# Predictions of a model fitted to DFT for possibly hypothetical materials

ordered ZnTe0.875Se0.125 in F-43m by ML-r2SCAN => mean electron mass 0.124 electron masses
Li3Ga2CrO6 in P1 by ML-r²SCAN+U => mean electron mass 2.67 electron masses
C24H26N4O14 in P-1 by ML-r²SCAN+rVV10 => mean electron mass 7.7 electron masses
Ba2GaTiPo5 in Cmc2_1 by ML-r²SCAN+rVV10 => mean electron mass 0.66 electron masses
TiVRhAl in F-43m by ML-r2SCAN => mean electron mass 0.92 electron masses
CsTlCdCl6 in P312 by ML-r²SCAN+rVV10 => mean electron mass 1.20 electron masses
RbNbB2O6 in Pna2_1 by ML-HSE06 with spin-orbit coupling where it matters, over all directions => mean electron mass 1.56 electron masses
Zn3B7O13F boracite by ML-r2SCAN => mean electron mass 0.64 electron masses
Al2Br3F2 in C2/m by ML-r2SCAN => mean electron mass 0.80 electron masses
C8H12FeKSb8 in C2/c by ML-r²SCAN+rVV10 => mean electron mass 2.38 electron masses
CsPdNbSe4 in I4/mcm by ML-r²SCAN+rVV10 => mean electron mass 0.98 electron masses
Y3In2P4N11 in Pmn2_1 by ML-r2SCAN => mean electron mass 1.04 electron masses
LaZnAsO in P4/nmm, carriers: both by ML-HSE06 with spin-orbit coupling where it matters, over all directions => mean electron mass 0.264 electron masses
RbNa2KH4 in Cmcm by ML-r2SCAN => mean electron mass 0.63 electron masses
Ca4PBr5 in P3221 by ML-r²SCAN+rVV10 => mean electron mass 0.64 electron masses
copper(II) tungstate in Imma by ML-r²SCAN+rVV10 => mean electron mass 6.5 electron masses
Ba3SnTeC2Se2O3 in P2_1/c by ML-r²SCAN+rVV10 => mean electron mass 0.78 electron masses
RhLaS3 in Pnma by ML-r2SCAN => mean electron mass 0.96 electron masses
Ba3LaInO6 in R-3c by ML-r2SCAN => mean electron mass 0.50 electron masses
Mg2(O2)F5 in Cmmm by ML-r2SCAN => mean electron mass 8.0 electron masses
K2BaAlSiH9 in Pnma by ML-r2SCAN => mean electron mass 0.82 electron masses
Fr4KF5 in Cm by ML-r2SCAN => mean electron mass 0.41 electron masses
Cs4NaSnWO3F9 in Pm by ML-r2SCAN => mean electron mass 9.8 electron masses
BeTa2SiO8 in I-4m2 by ML-r2SCAN => mean electron mass 1.39 electron masses
BaMg2WN4 in Pmn21 by ML-r2SCAN => mean electron mass 1.22 electron masses
Na2AlAuO4 in C2/c by ML-r²SCAN+U => mean electron mass 1.26 electron masses
BaSrHf2Se6 in P-1 by ML-r2SCAN => mean electron mass 0.67 electron masses
yttrium orthovanadate in I4_1/a by ML-r2SCAN => mean electron mass 3.4 electron masses
CsYSnBr6 in P312 by ML-r²SCAN+rVV10 => mean electron mass 2.73 electron masses
BiCrBPTe6 in P1 by ML-r²SCAN+rVV10 => mean electron mass 0.80 electron masses
copper arsenate in R3 by ML-r2SCAN => mean electron mass 10.6 electron masses
C22H32V2O5 in Pmn2_1 by ML-r²SCAN+rVV10 => mean electron mass 24.2 electron masses